Estimates for ideal, clean interfaces

{"compound": "LaMg(111) on a monoclinic HfZrO4(102) [ferroelectric hafnia (210)] substrate", "method": "ML-predicted r2SCAN+rVV10", "remark": "this method failed a lab check: work of separation", "work of separation W_sep [J/m²]": 1.98}
{"compound": "P-6c2 BaTiSi3O9(0001) on R3m MoS2(0001)", "method": "ML-predicted r2SCAN+rVV10", "work of separation W_sep [J/m²]": 0.35}
{"compound": "P-3m1 Co2AlSi2(11-20) on Fm-3m YSb(100)", "method": "ML-predicted r2SCAN+rVV10", "work of separation W_sep [J/m²]": 1.82}
{"compound": "GaAsO4(0001) on a WSe2(0001) substrate", "method": "ML-predicted r2SCAN+rVV10", "work of separation W_sep [J/m²]": 0.38}
{"compound": "Cr(110) on Al-ended Ti2AlN(0001) (211 MAX structure)", "method": "ML-predicted r2SCAN+rVV10", "remark": "this method has passed no lab check, and failed one on pairs that react", "work of separation W_sep [J/m²]": 3.74}
{"compound": "Li(100) on a BaGeF6(10-10) substrate", "method": "ML-predicted r2SCAN+rVV10", "remark": "this method failed a lab check: work of separation", "work of separation W_sep [J/m²]": 0.86}
{"compound": "Im-3m Cr(100) on I4/mmm Ba3In2O6(001)", "method": "ML-predicted r2SCAN+rVV10", "remark": "this method failed a lab check: work of separation", "work of separation W_sep [J/m²]": 1.29}
{"compound": "Sr2PdO3(001) on a CaMg2Sb2(0001) substrate", "method": "ML-predicted r2SCAN+rVV10", "work of separation W_sep [J/m²]": 1.25}
{"compound": "Y2BiO2(001) on a Cr3C(011) substrate", "method": "ML-predicted r2SCAN+rVV10", "work of separation W_sep [J/m²]": 2.77}
{"compound": "Co2MnGa(110) on a PdGa(110) substrate", "method": "ML-predicted r2SCAN+rVV10", "work of separation W_sep [J/m²]": 3.26}
{"compound": "MgPSe3(0001) on a CeO2(111) substrate", "method": "ML-predicted r2SCAN+rVV10", "work of separation W_sep [J/m²]": 0.6}
{"compound": "Pd5B2(100) on a Fe3Si(110) substrate", "method": "ML-predicted r2SCAN+rVV10", "work of separation W_sep [J/m²]": 3.45}
{"compound": "Fm-3m VH2(111) on P3121 GeO2(10-10)", "method": "ML-predicted r2SCAN+rVV10", "remark": "this method failed a lab check: work of separation", "work of separation W_sep [J/m²]": 2.62}
{"compound": "Au(111) on a Ti6O(0001) substrate", "method": "ML-predicted r2SCAN+rVV10", "work of separation W_sep [J/m²]": 4.66}
{"compound": "R-3m LaSb5O12(10-14) on P-4m2 AlGaAs2(100) [zincblende (110)]", "method": "ML-predicted r2SCAN+rVV10", "work of separation W_sep [J/m²]": 1.63}
{"compound": "Pm-3m TmIn3(100) on Im-3m Mo(100)", "method": "ML-predicted r2SCAN+rVV10", "work of separation W_sep [J/m²]": 3.93}
{"compound": "Ti3B4(001) on a Ta3Al2C(100) substrate", "method": "ML-predicted r2SCAN+rVV10", "work of separation W_sep [J/m²]": 4.51}
{"compound": "VH2(110) on a CoF2(110) substrate", "method": "ML-predicted r2SCAN+rVV10", "remark": "this method failed a lab check: work of separation", "work of separation W_sep [J/m²]": 1.43}
{"compound": "TiAlN2(110) [rock salt (100)] on a BaF2(110) substrate", "method": "ML-predicted r2SCAN+rVV10", "remark": "this method failed a lab check: work of separation", "work of separation W_sep [J/m²]": 0.83}
{"compound": "NdZn(110) on a Si2N2O(110) substrate", "method": "ML-predicted r2SCAN+rVV10", "remark": "this method failed a lab check: work of separation", "work of separation W_sep [J/m²]": 2.25}
{"compound": "Fm-3m ErAs(100) on I41md TaP(101)", "method": "ML-predicted r2SCAN+rVV10", "work of separation W_sep [J/m²]": 1.74}
{"compound": "AuZn(111) on a CaAg(001) substrate", "method": "ML-predicted r2SCAN+rVV10", "work of separation W_sep [J/m²]": 2.29}
{"compound": "WSi2(101) on a CuTe(001) substrate", "method": "ML-predicted r2SCAN+rVV10", "work of separation W_sep [J/m²]": 0.4}
{"compound": "Ta3B2(110) on a BaHCl(101) substrate", "method": "ML-predicted r2SCAN+rVV10", "remark": "this method failed a lab check: work of separation", "work of separation W_sep [J/m²]": 1.47}
{"compound": "Pm-3m VRh3(110) on Fd-3m LaRu2(110)", "method": "ML-predicted r2SCAN+rVV10", "work of separation W_sep [J/m²]": 4.75}
{"compound": "Hf2Si(101) on a Mo2GaC(0001) substrate", "method": "ML-predicted r2SCAN+rVV10", "work of separation W_sep [J/m²]": 4.61}
{"compound": "Mo2N(101) on a Ti2GaC(0001) substrate", "method": "ML-predicted r2SCAN+rVV10", "work of separation W_sep [J/m²]": 4.43}
{"compound": "Sb2Te3(0001) on a Mg2Sn(111) substrate", "method": "ML-predicted r2SCAN+rVV10", "work of separation W_sep [J/m²]": 0.5}
{"compound": "ScGe(001) on a GeSb2Te4(0001) substrate", "method": "ML-predicted r2SCAN+rVV10", "remark": "this method failed a lab check: work of separation", "work of separation W_sep [J/m²]": 0.8}
{"compound": "P6/mmm SrPd5(0001) on R-3c Al2O3(0001)", "method": "ML-predicted r2SCAN+rVV10", "remark": "this method failed a lab check: work of separation", "work of separation W_sep [J/m²]": 1.69}
{"compound": "Au(111) on a Hf2Si(101) substrate", "method": "ML-predicted r2SCAN+rVV10", "work of separation W_sep [J/m²]": 3.56}
{"compound": "CuAu(101)–Y-terminated YB2(11−21) interface", "method": "ML-predicted r2SCAN+rVV10", "remark": "this method has passed no lab check, and failed one on pairs that react", "work of separation W_sep [J/m²]": 2.51}